- BaPd(SO3)2 in P-1, triclinic: ML-r2SCAN vibrational free energy (600 K) -49 meV/atom